README: all listed values are machine-learned estimates of what the stated method would give and should not be cited as calculations or measurements. Some random noise has been added.

The estimated HSE06 hybrid DFT binding energy E_b (neutral pair from neutral constituents, isolated defects minus complex) for the Sc_i-V_O associate in B1 MgO is 3.8 eV.
Based on estimated HSE06 hybrid DFT, the binding energy (energy cost of separating the pair) for neutral defects for a pair made of a Re substitutional on Zr and a missing O atom in baddeleyite (zirconium(IV) oxide) is estimated at about 2.58 eV.
We report the estimated HSE06 hybrid DFT complex binding energy (neutral pair from neutral constituents, energy cost of separating the pair) for the Ga$_\text{La}$–Nb$_\text{La}$ center in rhombohedral lanthanum aluminate as about 1.0 eV.
Estimated HSE06 hybrid DFT | an yttrium substitutional on magnesium adjacent to a carbon substitutional on magnesium in magnesium oxide (MgO) (Fm$\bar{3}$m, cubic) | association energy (neutral defects, energy released on pairing) | 1.7 eV
For the Zn-Se pair (Zn_Sr–Se_O) in tetragonal TiSrO3 (I4/mcm), the estimated HSE06 hybrid DFT binding energy of the complex (neutral pair from neutral constituents, isolated defects minus complex) is 2.0 eV.
Note that the estimated HSE06 hybrid DFT binding energy of the complex (neutral defects, > 0 is attractive) for the (Mn_{i}–Al_{Ga}) defect complex in GaSb is 0.7 eV.
The entry for a Pt–Co defect pair (Pt_i–Co_Ge) in α-quartz germanium dioxide (P3121) records the estimated HSE06 hybrid DFT E_bind for neutral pair from neutral constituents (positive means attraction) as about 4.4 eV.
System: a nearest-neighbor Ni_{Ga}–H_{Sb} pair in zinc-blende gallium antimonide (F-43m); functional: estimated HSE06 hybrid DFT; binding energy Eb (positive = bound) for neutral pair from neutral constituents: about 0.3 eV.
The estimated HSE06 hybrid DFT prediction for the E_b (neutral defects, positive if bound) of the palladium–ruthenium complex (Pd_Ga–Ru_Ga) in alpha-gallium nitride is 1.1 eV.
With the estimated HSE06 hybrid DFT functional, the binding energy (positive if they attract) (between neutral defects) for a sodium dopant on a boron site adjacent to gold in an interstitial position in h-boron nitride works out to about 3.8 eV.
